None of the values below was calculated or measured; each is a machine-learned estimate of what the named method would yield. Some random noise has been added.

The work of separation (relaxed separated slabs minus the joined interface, per unit area, with the impurity on its preferred side) for NbO(110) (niobium monoxide structure) coated with Nb(110), with Si at a dose of 3.0e14 cm^-2 at the boundary (remark: this method has passed no lab check, and failed one on pairs that react), according to ML-estimated r2SCAN+rVV10, is about 3.6 J/m².
Applied to Li(110) deposited over C at a dose of 7.4e14 cm^-2 on Ta2C(0001) (anti-CdI2 structure) (remark: this method has passed no lab check, and failed one on pairs that react), ML-estimated r2SCAN+rVV10 gives the relaxed separation energy per unit area as 3.1 J/m².
ML-estimated r2SCAN | an interface holding 14.1 atoms of Al per square nanometre between Rh(111) and Ti-ended Ti3SiC2(0001) (312 MAX structure) (remark: not checked against measurements) | relaxed work of separation | 4.11 J/m²
[ML-estimated r2SCAN+rVV10] The relaxed film-substrate work of separation for the Ir(111)-on-wurtzite-type ZnO(10-10) interface carrying N at a coverage of 3/4 ML (remark: this method failed a lab check: a work of adhesion's change between two substrates) is about 0.5 J/m2.
ML-estimated r2SCAN+rVV10 puts the relaxed separation work for an overlayer of RuAl(110) on Sr-ended SrHfO3(101) (orthorhombic perovskite structure) with F at 0.60 monolayer coverage at the buried interface (remark: this method failed a lab check: a work of adhesion's change between two substrates) at about 1.75 J/m2.
Turning to an overlayer of Nb(110) on Ta-ended Ta2B(001) (CuAl2 structure) with 1.5e14 atoms/cm² of B at the buried interface (remark: not checked against measurements), the ML-estimated r2SCAN impurity-modified work of separation amounts to 4.5 J/m².
For the relaxed film-substrate work of separation of Tl(0001) on Li2SiO3(100) (lithium metasilicate structure) with N at 0.44 monolayer coverage trapped beneath the film (remark: not checked against measurements), ML-estimated r2SCAN yields about 0.5 J/m2.
Our ML-estimated r2SCAN+rVV10 estimate of the relaxed interfacial work of separation for niobium monoxide-type NbO(110) covered first with N at an areal density of 11.3 nm^-2 and then with Sn(100) (remark: this method has passed no lab check, and failed one on pairs that react) is 0.75 J/m².
Using ML-estimated r2SCAN, we find that the work of separation for an overlayer of TiAl(101) on Hf-ended SrHfO3(101) (orthorhombic perovskite structure) with S at 6.0 atoms per nm² at the buried interface (remark: not checked against measurements) is about 0.5 J/m2.
The ML-estimated r2SCAN+rVV10 functional places the relaxed separation work for Ru(0001) on Zr-ended CaZrO3(010) (orthorhombic perovskite structure) with O at 13.5 atoms per nm² where the two meet (remark: this method failed a lab check: a work of adhesion's change between two substrates) at about 0.83 J/m².
The predicted relaxed adhesion energy (work per area to split the interface, minimized over which surface keeps the impurity) for an overlayer of NiAl(110) on FeB-type TiB(101) with 1.0e15 atoms/cm² of Cl at the buried interface (remark: this method has passed no lab check, and failed one on pairs that react), using ML-estimated r2SCAN+rVV10, is 0.5 J/m2.
When Tl(0001)/Ti2N(110) (anti-rutile structure) with an amount of P equivalent to 0.60 ML between film and substrate (remark: this method has passed no lab check, and failed one on pairs that react) is treated with ML-estimated r2SCAN+rVV10, the relaxed adhesion energy (work per area to split the interface, minimized over which surface keeps the impurity) is 1.60 J/m².
Estimated relaxed separation energy per unit area for WO3(-101) (monoclinic tungsten trioxide structure) coated with Bi(0001), with 1.4e15 atoms/cm² of S at the boundary (remark: not checked against measurements) (ML-estimated r2SCAN): about 0.0 J/m².
Next is a layer of Al3Sc(111) on a substrate of C54-type TiSi2(111) with Mg impurities at 4.5e14 cm⁻² sandwiched between them (remark: not checked against measurements), where ML-estimated r2SCAN puts the work of adhesion (energy per area to part the interface into relaxed surfaces, leaving the impurity where the energy is lower) at 1.4 J/m².
Note that the ML-estimated r2SCAN+rVV10 interfacial work of separation (both surfaces relaxed, impurity retained by the one that binds it more strongly) for Al(111) deposited over H at an areal density of 2.5 nm^-2 on rutile-type MgF2(110) (remark: this method failed a lab check: a work of adhesion's change between two substrates) is 0.5 J/m².
Evaluating the relaxed film-substrate work of separation for an overlayer of Ni(111) on rutile-type TiO2(101) with S impurities at 1.2e15 cm⁻² at the buried interface (remark: not checked against measurements) with ML-estimated r2SCAN gives 0.1 J/m2.
In the ML-estimated r2SCAN+rVV10 description of an overlayer of AgMg(110) on N-ended ε-Fe2N-type Ta2N(11-21) with 8.8 H atoms per square nanometre at the buried interface (remark: this method has passed no lab check, and failed one on pairs that react), the relaxed work of adhesion is about 1.25 J/m2.
